# Properties predicted by machine learning for known or invented materials (not simulated directly)

Ba2SrO3 in Immm, substitutional bromine on the oxygen site / ML-r2SCAN with HSE06 band edges (remark: further charges may be stable) / acceptor level (-/0) below Ec 0.01 eV
Dy2O3 in P-3m1, substitutional nitrogen on the oxygen site / ML-r2SCAN with HSE06 band edges (remark: further charges may be stable; 4f levels left out) / acceptor level (-/0) below Ec 3.68 eV
HfNiSn in F-43m, substitutional indium on the tin site / ML-r2SCAN with HSE06 band edges (remark: further charges may be stable) / acceptor level (-/0) below Ec 0.43 eV
Ba3ZnTa2O9 in P-3m1, Ta vacancy / ML-DD-RSH-CAM (remark: further charges may be stable) / acceptor level (-/0) below Ec 3.55 eV
BiScO3 in Pnma, substitutional zirconium on the bismuth site / ML-DD-RSH-CAM (remark: further charges may be stable) / acceptor level (-/0) below Ec 0.86 eV
Ga3AlP4 in P-43m, Ni on Al's site / ML-r2SCAN with HSE06 band edges (remark: further charges may be stable) / acceptor level (-/0) below Ec 1.65 eV
CuInS2 in P-4m2, substitutional magnesium on the indium site / ML-r2SCAN with HSE06 band edges (remark: further charges may be stable) / acceptor level (-/0) below Ec 1.07 eV
Mg3SnO5 in P2_1, substitutional nitrogen on the oxygen site / ML-r2SCAN with HSE06 band edges (remark: further charges may be stable) / acceptor level (-/0) below Ec 2.32 eV
ordered Mg0.75Zn0.25Se in P-43m, selenium monovacancy / ML-r2SCAN with HSE06 band edges (remark: further charges may be stable) / acceptor level (-/0) below Ec 0.01 eV
AgGa3As2Se2 in P-4m2, substitutional carbon on the arsenic site / ML-DD-RSH-CAM (remark: further charges may be stable) / acceptor level (-/0) below Ec 0.99 eV
Tl2ZrSe3 in P21/m, Nb on Zr's site / ML-HSE06 (remark: further charges may be stable) / acceptor level (-/0) below Ec 0.25 eV
trigonal K2GeF6, substitutional oxygen on the fluorine site / ML-HSE06 (remark: further charges may be stable) / acceptor level (-/0) below Ec 3.95 eV
Ba2Sn in Pnma, substitutional aluminum on the tin site / ML-r2SCAN with HSE06 band edges (remark: further charges may be stable) / acceptor level (-/0) below Ec 0.05 eV
CaP2N4 in P2_1, native calcium interstitial / ML-HSE06 (remark: further charges may be stable) / acceptor level (-/0) below Ec 1.37 eV
Cd3ZnS4 in P-43m, N on S's site / ML-r2SCAN with HSE06 band edges (remark: further charges may be stable) / acceptor level (-/0) below Ec 1.71 eV
Sc3FeO6 in Cmc2_1, oxygen monovacancy / ML-r2SCAN with HSE06 band edges (remark: further charges may be stable) / acceptor level (-/0) below Ec 0.53 eV
Zn8TeSe7 in F-43m, N on Te's site / ML-HSE06 (remark: further charges may be stable) / acceptor level (-/0) below Ec 2.03 eV
AgBiSBr2 in Cmcm, bromine monovacancy / ML-r2SCAN+rVV10 with HSE06 band edges (remark: further charges may be stable) / acceptor level (-/0) below Ec 0.27 eV
ordered Hg0.5Zn0.5Se in P-4m2, substitutional nitrogen on the selenium site / ML-r2SCAN+rVV10 with HSE06 band edges (remark: further charges may be stable) / acceptor level (-/0) below Ec 0.90 eV
ZnAlPS in R3m, phosphorus-on-sulfur antisite / ML-r2SCAN with HSE06 band edges (remark: further charges may be stable) / acceptor level (-/0) below Ec 2.64 eV
Y3InS6 in Cmc21, S on In's site / ML-r2SCAN with HSE06 band edges (remark: further charges may be stable) / acceptor level (-/0) below Ec 1.92 eV
In3Ga5As6P2 in C222_1, phosphorus monovacancy / ML-r2SCAN+rVV10 with HSE06 band edges (remark: further charges may be stable) / acceptor level (-/0) below Ec 0.36 eV
TiSn3O8 in Immm, substitutional silicon on the tin site / ML-HSE06 (remark: further charges may be stable) / acceptor level (-/0) below Ec 0.17 eV
TeO2 in P41212, N on Te's site / ML-DD-RSH-CAM (remark: further charges may be stable) / acceptor level (-/0) below Ec 3.19 eV
Mg2SnSiAs4 in I-4, Ru on Sn's site / ML-r2SCAN+rVV10 with HSE06 band edges (remark: further charges may be stable) / acceptor level (-/0) below Ec 0.65 eV
PuCuTeS in P2_1/c, substitutional nitrogen on the sulfur site / ML-r2SCAN with HSE06 band edges (remark: further charges may be stable) / acceptor level (-/0) below Ec 1.10 eV
Mg2Cd3TeS4 in Cm, substitutional tantalum on the cadmium site / ML-r2SCAN+rVV10 with HSE06 band edges (remark: further charges may be stable) / acceptor level (-/0) below Ec 0.01 eV
Ca5GeP2 in Pbcm, substitutional oxygen on the phosphorus site / ML-r2SCAN+rVV10 with HSE06 band edges (remark: further charges may be stable) / acceptor level (-/0) below Ec 0.01 eV
GaB2N3 in Cm, gallium monovacancy / ML-r2SCAN with HSE06 band edges (remark: further charges may be stable) / acceptor level (-/0) below Ec 3.27 eV
CuSnSbP in Cc, Nb on Sn's site / ML-DD-RSH-CAM (remark: further charges may be stable) / acceptor level (-/0) below Ec 0.23 eV
Cd2SnSiAs4 in I-4, substitutional lithium on the cadmium site / ML-HSE06 (remark: further charges may be stable) / acceptor level (-/0) below Ec 0.88 eV
Ta2Pd3Se8 in Pbam, substitutional tungsten on the tantalum site / ML-r2SCAN with HSE06 band edges (remark: further charges may be stable) / acceptor level (-/0) below Ec 0.01 eV